Cd(0001)/Bi2O3(010) interface; ML-r2SCAN+rVV10 with HSE06 band edges; n-type SBH 1.03 eV
Hf(0001)/α-silicon nitride-structured Si3N4(10−10) interface; ML-r2SCAN+rVV10 with HSE06 band edges; n-type SBH 3.27 eV
V(110)/SrMoO4(112) interface; ML-r2SCAN+rVV10 with HSE06 band edges; n-type SBH 0.73 eV
Pt(111)/Li3PO4(010) interface; ML-r2SCAN+rVV10 with HSE06 band edges; n-type SBH 5.10 eV
Al3Sc(111)/corundum-structured In2O3(01−12) interface; ML-r2SCAN+rVV10 with HSE06 band edges; n-type SBH -0.59 eV
Re(0001) on NaCl(001) (rock salt structure); ML-r2SCAN+rVV10 with HSE06 band edges; n-type SBH 2.85 eV
Co(0001)/TiO2-ended BaTiO3(001) interface; ML-r2SCAN+rVV10 with HSE06 band edges; n-type SBH 0.11 eV
Cr(110) on LiGaO2(010) (β-NaFeO2 structure); ML-r2SCAN+rVV10 with HSE06 band edges; n-type SBH 0.96 eV
Cu(001) on Y2Si2O7(110) (thortveitite structure); ML-r2SCAN+rVV10 with HSE06 band edges; n-type SBH 2.38 eV
Ti(0001)/BaO(001) interface; ML-r2SCAN+rVV10 with HSE06 band edges; n-type SBH -0.13 eV
Ti(0001)/rutile-structured SiO2(110) interface; ML-r2SCAN+rVV10 with HSE06 band edges; n-type SBH 3.35 eV
Pt(111)/LaAlO3(10−14) interface; ML-r2SCAN+rVV10 with HSE06 band edges; n-type SBH 2.38 eV
Ni(111)/La-ended La2SiO5(010) interface; ML-r2SCAN+rVV10 with HSE06 band edges; n-type SBH 2.52 eV
Sn(100) on Li3PO4(110) (lithiophosphate structure); ML-r2SCAN+rVV10 with HSE06 band edges; n-type SBH 4.87 eV
Be(0001) on Na2O(111) (antifluorite structure); ML-r2SCAN+rVV10 with HSE06 band edges; n-type SBH 2.77 eV
Nb(110)/Al2SiO5(101) interface; ML-r2SCAN+rVV10 with HSE06 band edges; n-type SBH 2.41 eV